Estimates, from a fitted model

# ML-estimated band gap [electron volts]; ML-estimated total thermal conductivity [W/(m K)]
Zn₀.₀₆Mn₀.₉₄Ga₂Se₄: 2.5, 2.73
Sm₂B(PO₄)₃ [P6₃/m]: 7.4, 2.52
MgAgPO₄: 4.5, 1.85
Sr₃Y₂Cu₂S₂O₅: 3.1, 2.34
Ag₂ZrS₃: 1.5, 0.500
K₃Y₃Fe₂Se₆S₂: 1.4, 1.53
Sn₀.₂₅Pb₀.₇₅S: 0.9, 0.65
NaSm(CrS₃)₂: 0.9, 1.38